A fitted model's guesses for real and hypothetical materials.

With ML-r²SCAN, we obtain for DyCoGe (space group No. 62) a plasma frequency of 1.71 eV.